| compound | space group | case | theory | remark | result |
|---|---|---|---|---|---|
| trigonal As2P14SbSc27Se10 | P-3m1 | - | ML-r²SCAN | - | Drude plasma frequency 3.15 eV |
| triclinic B3Cl6H6KSr | P1 | - | ML-r²SCAN | - | effective mass of holes 8.8 m_0 |
| crystalline Hf3LaC4/a-ZrO2 gate stack | - | - | ML-r²SCAN | a learned potential made the glass; this method failed a lab check | EWF 3.61 eV |
| tetragonal AgCuGaLuS4 | I-4 | neutral V_S, S-rich | ML-r²SCAN+rVV10 | - | energy of formation 2.78 eV |
| delafossite PtCoO2(01-12)/hexagonal GaN(10-10) interface | - | - | ML-r²SCAN+rVV10 | this method failed a lab check | work of separation W_sep 1.70 J m⁻² |
| K(110)/orthorhombic perovskite-type YAlO3(100) | - | - | ML-r²SCAN+rVV10 | this method failed a lab check | work of separation W_sep 0.55 J m⁻² |
| melt-quenched amorphous Ta-O-N (N/(N+O) = 0.39) | - | - | ML-r²SCAN | a learned potential made the glass | static relative permittivity εr 24.9 |
| rhombohedral CoRuScZr | R-3m | - | ML-r²SCAN | - | bulk modulus K 142 GPa |
| WN in contact with CdS(0001) | - | - | ML-r²SCAN | - | interface energy per unit area -0.77 J m⁻² |
| orthorhombic LaOS(201)/tetragonal Cu2WS4(001) interface | - | - | ML-r²SCAN+rVV10 | this method failed a lab check | work of separation W_sep 0.37 J m⁻² |
| δ-Ni2Si(101) deposited on 4H-CdBr2(0001) [4H polytype] | - | - | ML-r²SCAN+rVV10 with HSE06 band edges | this method failed a lab check | electron barrier height 0.30 eV |
| orthorhombic cobalt sesquioxide | Pbcn | Co_i | ML-r²SCAN with HSE06 band edges | further charges may be stable | E(−/0) - E_VBM 3.03 eV |
| melt-quenched amorphous Ge–As–P–Se (5 at.% Ge, 40 at.% As, 8 at.% P and 47 at.% Se) | - | - | ML-r²SCAN+rVV10 | a learned potential made the glass | energy of formation ΔEf -0.01 eV per atom |
| In0.8125Ga0.1875As0.0625P0.9375/MgSe0.75Te0.25 on InP(001) | - | - | ML-HSE06 + SOC | this method failed a lab check | valence band offset ΔEv (positive if lower in MgSe0.75Te0.25) 0.69 eV |
| LaTi/a-Al2O3 gate stack, interfacial oxygen 4.5 nm⁻² | - | - | ML-r²SCAN | a learned potential made the glass | unrelaxed work of separation 2.92 J m⁻² |
| monoclinic S3SiSn | C2/m | (11-2)-oriented surface, from the bulk band edges | ML-r²SCAN+rVV10 | - | ionization potential 5.69 eV |
| rhombohedral Ba2BiLuPt6 | R-3 | - | ML-r²SCANh | without LO-TO splitting | highest Γ-point phonon frequency 190 1/cm |
| orthorhombic Au3S4Sb | Pmn21 | V_S, in the growth that favours it most | ML-r²SCAN with HSE06 band edges | further charges may be stable | formation energy with the Fermi level at midgap 0.69 eV |
| AgSc(SeO3)2 | R3 | - | ML-r²SCAN | - | effective mass of holes 6.3 m_0 |
| Zr2Ga9Tl | P4/mmm | - | ML-r²SCAN | - | shear elastic modulus 23.4 GPa |
| monoclinic iridium diarsenide | C2/c | arsenic vacancy diffusion, path: the easiest | ML-r²SCAN on a learned potential's paths | - | migration energy barrier 1.41 eV |
| orthorhombic AgPd2Pt2Sr8 | Cmmm | - | ML-r²SCAN | - | formation energy per atom -0.54 eV per atom |
| cubic CrSbSe | P213 | (100)-oriented surface, from the bulk band edges | ML-r²SCAN | - | ionization potential 5.04 eV |
| hexagonal In2Pd2Y | P-62m | - | ML-r²SCAN | - | estimated energy gap 0.00 eV |